| Crystal | Space group | System | Method | Remark | Result |
|---|---|---|---|---|---|
| SiTeSe | P21/c | - | an ML model of an optimally tuned hybrid with spin-orbit coupling | - | predicted band gap Eg 2.90 eV |
| cubic Rb6NiBr8 | Fm-3m | - | ML-r2SCAN+U+rVV10 | - | mh* 11.4 m_0 |
| pyrochlore-type La2Zr2O7(110) with a hexagonal YSF(10-10) overlayer | - | - | ML-r2SCAN+rVV10 | this method failed a lab check | ideal work of separation 0.96 J m⁻² |
| rhombohedral Ba2Ta15O32 | R-3 | - | ML-r2SCAN | - | predicted band gap Eg 0.00 eV |
| rhombohedral ScMg2Au2Zn2 | R-3m | - | ML-r2SCAN | - | shear modulus μ 32.9 GPa |
| amorphous Si55Sr45 oxynitride with 42% N | - | - | ML-r2SCAN+rVV10 | a learned potential made the glass | Young's modulus of elasticity 87 GPa |
| orthorhombic In2SnO5 | Cmcm | oxygen-site nitrogen (N_O) | ML-HSE06 | further charges may be stable | (0/+1) thermodynamic transition level above the valence band edge 0.81 eV |
| monoclinic C2H4K2N2S5 | P21/c | - | ML-r2SCAN+rVV10 | - | mh* 5.3 m_0 |
| triclinic KEuSiS4 | P-1 | (111)-oriented surface | ML-r2SCAN+D4 | - | E_surf 0.29 J m⁻² |
| tetragonal LiZnPS4 | I-4 | (102)-oriented surface | ML-r2SCAN | - | E_surf 0.35 J m⁻² |
| Nb | Im-3m | dilute P solute | ML-r2SCAN | - | impurity solution energy relative to its pure element -1.41 eV |
| Pd3Pb on Ga2AsP(001) | - | - | ML-r2SCAN with HSE06 band edges | this method failed a lab check | Schottky barrier to the conduction band 1.17 eV |